Estimated by a model fitted to DFT

[ML-estimated r²SCAN+rVV10] film of Ru(0001) on TlAgTe(100) (remark: this method failed a lab check: work of separation): work of separation = 1.79 J/m²
[ML-estimated r²SCAN+rVV10] film of Ti3AlC(100) on Cu2SnTe3(010): work of separation = 2.17 J/m²
[ML-estimated r²SCAN+rVV10] film of Dy(0001) on SrPd2(111): work of separation = 2.43 J/m²
[ML-estimated r²SCAN+rVV10] film of SrTiO3(110) on ZnAl2O4(110): work of separation = 2.84 J/m²
[ML-estimated r²SCAN+rVV10] film of NiF2(101) on Ca4As2O(101): work of separation = 1.17 J/m²
[ML-estimated r²SCAN+rVV10] I-4 Zr3Te(110) on Fm-3m LaN(100) (remark: this method failed a lab check: work of separation): work of separation = 2.14 J/m²
[ML-estimated r²SCAN+rVV10] film of MgH2(101) on CaCd2P2(10-11): work of separation = 0.57 J/m²
[ML-estimated r²SCAN+rVV10] film of Ru(10-11) on MoP(0001): work of separation = 5.87 J/m²
[ML-estimated r²SCAN+rVV10] film of Sc2O2S(0001) on SnS2(0001): work of separation = 0.49 J/m²
[ML-estimated r²SCAN+rVV10] film of PrPt2(110) on WSi2(001): work of separation = 3.57 J/m²
[ML-estimated r²SCAN+rVV10] anti-anatase-structured Mo2N(100) covered by Re(0001) (remark: this method has passed no lab check, and failed one on pairs that react): work of separation = 4.09 J/m²
[ML-estimated r²SCAN+rVV10] P4/mmm CoPt(101) on Pnma TaVO5(010) (remark: this method failed a lab check: work of separation): work of separation = 0.87 J/m²
[ML-estimated r²SCAN+rVV10] R-3m GeSb2Te4(0001) on P21/m HfSe3(001): work of separation = 0.3 J/m²
[ML-estimated r²SCAN+rVV10] Fm-3m Rh(100) on Ibam SiSe2(110) (remark: this method failed a lab check: work of separation): work of separation = 1.2 J/m²
[ML-estimated r²SCAN+rVV10] film of Ru(0001) on Mo5Ge3(110): work of separation = 4.56 J/m²
[ML-estimated r²SCAN+rVV10] film of Os(10-10) on InAs(110) (remark: this method failed a lab check: work of separation): work of separation = 2.41 J/m²
[ML-estimated r²SCAN+rVV10] film of LiPd(10-10) on V(111): work of separation = 3.86 J/m²
[ML-estimated r²SCAN+rVV10] Zn(0001) on W2C(111) (ζ-Fe2N structure) (remark: this method has passed no lab check, and failed one on pairs that react): work of separation = 2.56 J/m²
[ML-estimated r²SCAN+rVV10] film of NbRu(101) on CaBr2(110) (remark: this method failed a lab check: work of separation): work of separation = 0.75 J/m²
[ML-estimated r²SCAN+rVV10] film of Nb21S8(100) on VNi3(001): work of separation = 4.03 J/m²
[ML-estimated r²SCAN+rVV10] film of TaSe3(001) on Bi2Ir2O7(110): work of separation = 1.52 J/m²
[ML-estimated r²SCAN+rVV10] film of Pb(100) on CaPtF6(11-20) (remark: this method failed a lab check: work of separation): work of separation = 1.01 J/m²
[ML-estimated r²SCAN+rVV10] film of NaInS2(10-14) on ScF3(110): work of separation = 0.43 J/m²
[ML-estimated r²SCAN+rVV10] P4/nmm HfSiS(001) on Fm-3m Na2Te(110) (remark: this method failed a lab check: work of separation): work of separation = 0.3 J/m²
[ML-estimated r²SCAN+rVV10] film of PdTe2(0001) on Co2FeAl(111): work of separation = 3.1 J/m²
[ML-estimated r²SCAN+rVV10] film of CuAl(11-2) on ThRh3(100): work of separation = 5.23 J/m²
[ML-estimated r²SCAN+rVV10] film of ZrSe2(0001) on RbLaSe2(10-14): work of separation = 0.35 J/m²
[ML-estimated r²SCAN+rVV10] rhenium trioxide-structured ReO3(110) covered by Cr(110) (remark: this method has passed no lab check, and failed one on pairs that react): work of separation = 2.44 J/m²
[ML-estimated r²SCAN+rVV10] film of Fe2B(211) on YbIn(100): work of separation = 2.5 J/m²
[ML-estimated r²SCAN+rVV10] film of RuAl2(001) on Sb2TeSe2(0001): work of separation = 1 J/m²
[ML-estimated r²SCAN+rVV10] film of LaRh2(111) on Re(10-11): work of separation = 3.62 J/m²
[ML-estimated r²SCAN+rVV10] film of AuBr(001) on CaF2(110): work of separation = 0.2 J/m²